Estimated by a model fitted to DFT

ML-predicted r2SCAN+rVV10 predicts that Pmmn Cu3Ge(001) on P-6m2 NbN(10-11) has a work of separation per unit area of 3 J/m².

ML-predicted r2SCAN+rVV10 predicts that P63/mmc NiSb(10-10) covered by Fm-3m Rh(111) has a work of separation per unit area of 2.6 J/m².

ML-predicted r2SCAN+rVV10 gives Pm-3m LaCd(110) covered by P63/mmc NiSb(0001) a work of separation per unit area of 2.8 J/m².

ML-predicted r2SCAN+rVV10 gives F-43m ZnS(111)B covered by P-3m1 PtSe2(0001) (remark: this method failed a lab check: work of separation) a work of separation per unit area of 0.4 J/m².

ML-predicted r2SCAN+rVV10 predicts that Fm-3m KBr(110) covered by I4/mmm VNi3(101) (remark: this method failed a lab check: work of separation) has a work of separation per unit area of 0.6 J/m².

ML-predicted r2SCAN+rVV10 predicts that R-3m RbLaO2(10-14) covered by F-43m CuCl(110) has a work of separation per unit area of 0.6 J/m².

ML-predicted r2SCAN+rVV10 predicts that P-3m1 MgAl2C2(10-11) covered by Cmcm TiSi2(001) (remark: this method failed a lab check: work of separation) has a work of separation per unit area of 1.8 J/m².

ML-predicted r2SCAN+rVV10 gives R-3m GeSb2Te4(0001) on R-3m Bi2Te3(0001) a work of separation per unit area of 0.3 J/m².

ML-predicted r2SCAN+rVV10 predicts that Cmcm Y3Ge4(001) covered by Pm-3m MgAg(110) has a work of separation per unit area of 1.6 J/m².

ML-predicted r2SCAN+rVV10 predicts that Pm-3m FeNi3(100) on I4/mmm Na2HgO2(001) (remark: this method failed a lab check: work of separation) has a work of separation per unit area of 0.4 J/m².

ML-predicted r2SCAN+rVV10 gives P3121 IrGe4(0001) covered by P-62m Pd2Si(0001) a work of separation per unit area of 3.1 J/m².

ML-predicted r2SCAN+rVV10 predicts that Fm-3m CoSi2(110) covered by Cmcm NbB(001) has a work of separation per unit area of 3.8 J/m².